Estimates, from a fitted model

Columns: ML-estimated thermal conductivity [W/(m K)]; ML-estimated shear modulus [gigapascals]; ML-estimated atomic volume Ω [Å³ per atom]; ML-estimated Vickers hardness H_V [GPa]
Ca0.9Sr0.1F2 is 5.2 40.4 13.8 1.86
ZnSnAs1.4P0.6 is 2.86 34.6 24 5.1
YbCo4As2 is 3.08 59 13.8 7.0
Ge0.96Zr0.04O2 is 16.4 56 12.1 11.2
Na2AlP2 is 2.45 19.0 22 3.32
NaAgSe is 0.78 17.6 22 0.55
K0.95Na0.05H is 3.30 9.9 23 0.64
Ca2HgZn2Te5 is 0.62 17.3 29 1.42
KTm(MoO4)2 is 2.68 24.0 14.9 3.64
Nd6Lu2H2Ru6O23 is 2.22 61 12.0 10.8
Cs2KBiBr6 is 0.308 7.2 40 0.51
Nd3LuAl4O12 is 4.71 116 10.7 13.6
CuCo0.48Sn1.52S4 (Fd-3m) is 1.04 31.2 19.7 3.17
Sc1.11Yb0.89Si2O7 (#12) is 5.2 71 12.0 10.7
Pr3VO7 is 1.27 54 14.5 7.4
LiDySi is 2.94 52 19.8 4.58